# ML estimates for possibly hypothetical materials

| Crystal | Functional | Remark | Young's modulus (Y) [GPa] |
|---|---|---|---|
| amorphous Co72B25Nb3 alloy | ML-DFT (r2SCAN) | a learned potential made the glass; the modulus is about 15% above a fully relaxed glass's | 193 |
| amorphous La40Nb40Zr20 oxide | ML-r2SCAN+rVV10 | a learned potential made the glass | 87 |
| amorphous Fe63P15Co22 alloy | ML-DFT (r2SCAN) | a learned potential made the glass; the modulus is about 15% above a fully relaxed glass's | 151 |
| amorphous Ge22Al18Te60 | ML-r2SCAN+rVV10 | a learned potential made the glass | 26.3 |
| amorphous As50S46Se4 | ML-r2SCAN+rVV10 | a learned potential made the glass | 15.8 |
| amorphous C50Hf22Y18Si10 oxide | ML-r2SCAN+rVV10 | a learned potential made the glass | 73 |
| amorphous Hf56Al23Sn21 oxide | ML-r2SCAN+rVV10 | a learned potential made the glass | 148 |
| amorphous 76.5ZrO2-9.3Y2O3-14.2HfO2 (mol%) | ML-r2SCAN+rVV10 | a learned potential made the glass | 137 |
| amorphous Co59Ni14P19W8 alloy | ML-DFT (r2SCAN) | a learned potential made the glass; the modulus is about 15% above a fully relaxed glass's | 164 |
| amorphous 65TiO2-28HfO2-7SiO2 (mol%) | ML-r2SCAN+rVV10 | a learned potential made the glass | 125 |
| amorphous 28.6Ga2O3-49.6ZnO-18.8In2O3-3Al2O3 (mol%) | ML-r2SCAN+rVV10 | a learned potential made the glass | 103 |
| amorphous 66.7Y2O3-33.3SiO2 (mol%) | ML-r2SCAN+rVV10 | a learned potential made the glass | 107 |